These calculated values have been blurred a little, so none is exact

Formula, Symmetry, System, Functional, Remark, Result
alpha-quartz O2Si, "P3221, trigonal", defect pair of substitutional aluminum on the silicon site and substitutional boron on the silicon site (Al_Si–B_Si), approximate HSE06, the host may rearrange around Al_Si–B_Si(0), "E_bind (neutral defects, positive = bound) 1.35 eV"
HfO2, Pca21, Si on Hf's site next to Sr on Hf's site, approximate HSE06, the host may rearrange around Si_Hf–Sr_Hf(0), "E_bind (neutral defects, positive = bound) 1.69 eV"
cassiterite (O2Sn), -, defect pair of substitutional indium on the tin site and substitutional zinc on the tin site (In_Sn–Zn_Sn), approximate HSE06, -, "E_bind ((In_Sn–Zn_Sn)^{3-} from In_Sn^{-} + Zn_Sn^{2-}, positive = bound) -0.37 eV"
wurtzite GaN, -, defect pair of substitutional carbon on the gallium site and substitutional fluorine on the nitrogen site (C_Ga–F_N), approximate HSE06, -, "E_bind (Fermi energy at mid-gap, positive = bound) 1.25 eV"
zinc-blende GaAs, F-43m, Be on Ga's site next to Cu on Ga's site, approximate HSE06, -, "E_bind ((Be_Ga–Cu_Ga)^{3-} from Be_Ga^{-} + Cu_Ga^{2-}, positive = bound) -0.64 eV"
α-Al2O3, "R-3c, rhombohedral", defect pair of substitutional carbon on the aluminum site and an oxygen self-interstitial (C_Al–O_i), approximate HSE06, some electrons of C_Al–O_i(-5) may be the host's own; C_Al–O_i(-5) may not be converged; the host may rearrange around C_Al(-3), "E_bind ((C_Al–O_i)^{5-} from C_Al^{3-} + O_i^{2-}, positive = bound) -0.22 eV"
c-Si, -, defect pair of a substitutional bismuth atom and a nickel interstitial (Bi_Si–Ni_i), approximate HSE06, -, "E_bind ((Bi_Si–Ni_i)^{+} from Bi_Si^{+} + Ni_i^{0}, positive = bound) -0.69 eV"
monoclinic O2Zr, -, defect pair of substitutional chlorine on the oxygen site and substitutional nitrogen on the oxygen site (Cl_O–N_O), approximate HSE06, -, "E_bind ((Cl_O–N_O)^{-} from Cl_O^{0} + N_O^{-}, positive = bound) -0.02 eV"
HfZrO4, Pc, "Al on Zr's site next to W on Hf's site, an ordered alloy", approximate HSE06, -, "E_bind ((Al_Zr–W_Hf)^{-} from Al_Zr^{-} + W_Hf^{0}, positive = bound) 0.29 eV"
diamond-cubic Ge, Fd-3m, vacancy of Ge next to interstitial F, approximate HSE06, -, "E_bind (neutral defects, positive = bound) 1.87 eV"
hexagonal BN, -, defect pair of substitutional carbon on the nitrogen site and substitutional carbon on the nitrogen site (C_N–C_N), approximate HSE06, -, "E_bind ((C_N–C_N)^{+} from C_N^{0} + C_N^{+}, positive = bound) -0.16 eV"
2H-AlN, -, defect pair of substitutional scandium on the aluminum site and substitutional titanium on the aluminum site (Sc_Al–Ti_Al), approximate HSE06, -, "E_bind ((Sc_Al–Ti_Al)^{+} from Sc_Al^{0} + Ti_Al^{+}, positive = bound) 0.19 eV"